# Predictions of a model fitted to DFT for possibly hypothetical materials (not calculations)

W₅Mo₂C₇ (space group P-6m2, hexagonal), neutral C vacancy
functional: ML-DFT-r2SCAN
ΔM_tot per vacancy: 0.00 Bohr magnetons

CoZnPt (space group Imm2, orthorhombic), neutral Zn vacancy
functional: ML-DFT-r2SCAN
ΔM_tot per vacancy: 0.47 Bohr magnetons

Nb₂Pt₅ (space group P4/mbm, tetragonal), neutral Nb vacancy
functional: ML-DFT-r2SCAN
ΔM_tot per vacancy: 0.00 Bohr magnetons

Ba₄MgNiH₆N₄ (space group Pm, monoclinic), neutral Ba vacancy
functional: ML-r2SCAN+rVV10
ΔM_tot per vacancy: 0.01 Bohr magnetons

Ca3Y3ZnAgRu (space group P-62m), neutral Zn vacancy
functional: ML-r2SCAN+rVV10
ΔM_tot per vacancy: 0.01 Bohr magnetons

Hf₈ZrGe₂N₈ (space group Pm, monoclinic), neutral N vacancy
functional: ML-DFT-r2SCAN
ΔM_tot per vacancy: 0.00 Bohr magnetons

DyV₄N₆ (space group C2/m, monoclinic), neutral N vacancy
functional: ML-DFT-r2SCAN
remark: 4f moments left out
ΔM_tot per vacancy: 0.71 Bohr magnetons

SrBaSi2O7 (space group Cmcm), neutral O vacancy
functional: ML-DFT-r2SCAN
ΔM_tot per vacancy: -0.01 Bohr magnetons

Ba₄Fe₆O₁₂(TeO₄) (space group I-43m, cubic), neutral O vacancy
functional: ML-r2SCAN+rVV10
ΔM_tot per vacancy: 0.01 Bohr magnetons

Ru4Bi3IO13 (space group R3m), neutral O vacancy
functional: ML-r2SCAN+U
ΔM_tot per vacancy: 0.01 Bohr magnetons

La2SnS (space group R-3m), neutral S vacancy
functional: ML-DFT-r2SCAN
ΔM_tot per vacancy: 0.01 Bohr magnetons

NaGaSnTe₄ (space group I-4, tetragonal), neutral Te vacancy
functional: ML-r2SCAN+rVV10
ΔM_tot per vacancy: 0.00 Bohr magnetons

Mn3Ti5N5 (space group P4/mmm), neutral N vacancy
functional: ML-DFT-r2SCAN
ΔM_tot per vacancy: 0.10 Bohr magnetons

Cs4Au4Br3Cl3 (space group Cmmm), neutral Cl vacancy
functional: ML-r2SCAN+rVV10
ΔM_tot per vacancy: 0.92 Bohr magnetons

AlO (space group Pbca), neutral Al vacancy
functional: ML-DFT-r2SCAN
ΔM_tot per vacancy: 0.36 Bohr magnetons

BaAl₂Te₂Se₂ (space group Cccm, orthorhombic), neutral Se vacancy
functional: ML-DFT-r2SCAN
ΔM_tot per vacancy: 0.00 Bohr magnetons